These calculated values have been blurred a little, so none is exact

approximate HSE06 predicts that the (C_O + Ga_Zr) complex in monoclinic ZrO2 in No. 14 (remark: the host may rearrange around C_O(+4)) has a binding energy (positive if they attract) (C_O(+4) + Ga_Zr(-1) → C_O–Ga_Zr(+3)) of 3 eV.
approximate HSE06 predicts that a vacancy of Ga next to a vacancy of N in wurtzite GaN in P63mc has a transition level above valence band (+1/0) of 0.87 eV.
approximate HSE06 predicts that the (Re_Mo + H_i) complex in 2H-MoS2 in No. 194 (remark: the donor level of Re_Mo is probably too deep) has a binding energy (positive if they attract) (Re_Mo(+1) + H_i(+1) → Re_Mo–H_i(+2)) of -0.4 eV.
approximate HSE06 gives Ge on Ga's site next to Mg on Ga's site in beta-Ga2O3 in C2/m a transition level above valence band (+1/0) of 0.32 eV.
approximate HSE06 gives the (Sn_Hf + F_i) complex in baddeleyite-type HfO2 (remark: Sn_Hf–F_i can rearrange into a lower defect) a transition level below conduction band (-1/-3) of 1.44 eV.
approximate r2SCAN predicts that diffusion of W-site Pt via W vacancies in bcc W in No. 229 has a migration barrier (in all three dimensions) of 2.11 eV.
approximate HSE06 predicts that the (Al_Ti + La_Sr) complex in tetragonal SrTiO3 (remark: sensitive to the host's soft mode; the perfect host can distort, which the reference lacks) has a transition level above valence band (+2/0) of 0.77 eV.
approximate HSE06 gives the (C_O + Y_Zr) complex in HfZrO4 (hafnium zirconium oxide) in No. 7 (long-range-ordered alloy) a binding energy (positive if they attract) (C_O(+2) + Y_Zr(-1) → C_O–Y_Zr(+1)) of 0.55 eV.
approximate HSE06 gives the (Be_Si + O_i) complex in 4H-SiC (remark: Be_Si–O_i can rearrange into a lower defect) a binding energy (positive if they attract) (Fermi level at the valence band's top) of 2.07 eV.
approximate HSE06 predicts that the (Te_As + Te_As) complex in zinc blende GaAs in No. 216 has a binding energy (positive if they attract) (Fermi level at the valence band's top) of -0.76 eV.
approximate HSE06 gives the (C_O + Sn_In) complex in bixbyite In2O3 (remark: C_O–Sn_In(+5) may not be converged; the host may rearrange around C_O(+4)) a binding energy (positive if they attract) (C_O(+4) + Sn_In(+1) → C_O–Sn_In(+5)) of -1.07 eV.
approximate HSE06 predicts that As on Ge's site next to N on O's site in rutile GeO2 in P42/mnm (remark: As_Ge–N_O(+6) may not be converged; As_Ge–N_O(+4) has rearranged away from the named sites; As_Ge–N_O(+4) may not be converged; the host may rearrange around As_Ge–N_O(+6)) has a transition level above valence band (+6/+4) of -0.54 eV.
approximate HSE06 gives S on N's site next to Zr on Al's site in wurtzite AlN in P63mc a transition level below conduction band (+2/+1) of 2.53 eV.
approximate r2SCAN predicts that Li_i diffusion in ordered crystalline InGaZnO4 in No. 10 (singly positive) has a migration barrier (along [0 1 0]) of 0.51 eV.
approximate r2SCAN predicts that diffusion of O-site N via O vacancies in bixbyite Y2O3 in No. 206 (singly positive) has a migration barrier (in all three dimensions) of 1.8 eV.
approximate r2SCAN gives diffusion of Ni-site W via Ni vacancies in fcc Ni in No. 225 a migration barrier (in all three dimensions) of 1.36 eV.
approximate r2SCAN predicts that diffusion of Co-site Ta via Co vacancies in fluorite-type CoSi2 in No. 225 has a migration barrier (in all three dimensions) of 2.9 eV.
approximate HSE06 predicts that the (Vac_O + Vac_Si) complex in hafnon (HfSiO4) (remark: the host may rearrange around v_O–v_Si(+1); v_O–v_Si can rearrange into a lower defect) has a transition level below conduction band (+1/-2) of 4.63 eV.
approximate HSE06 predicts that the (B_Si + C_Si) complex in β-Si3N4 has a binding energy (positive if they attract) (B_Si(0) + C_Si(+1) → B_Si–C_Si(+1)) of 0.77 eV.
approximate HSE06 gives the (Ca_Al + Ga_Al) complex in alpha-Al2O3 in No. 167 a transition level above valence band (0/-1) of 0.63 eV.
approximate HSE06 gives N migration by the vacancy mechanism in AlAs in F-43m (zinc-blende, on As's site, paired with a vacancy of As, charge +1) a migration barrier (in all three dimensions) of 3.06 eV.
approximate r2SCAN gives N migration by the vacancy mechanism in TiO2 in P42/mnm (rutile, on O's site, paired with a vacancy of O, charge +1) (remark: The test that the top is a first-order saddle didn't settle) a migration barrier (in all three dimensions) of 1.13 eV.
approximate HSE06 predicts that the (Li_Be + Vac_O) complex in bromellite (BeO) (remark: Li_Be–v_O(-3) is lower with its parts further apart) has a binding energy (positive if they attract) (Li_Be(-1) + v_O(-2) → Li_Be–v_O(-3)) of -1.35 eV.
approximate HSE06 gives the (B_N + Vac_N) complex in h-BN a binding energy (positive if they attract) (B_N(0) + v_N(+1) → B_N–v_N(+1)) of 0.99 eV.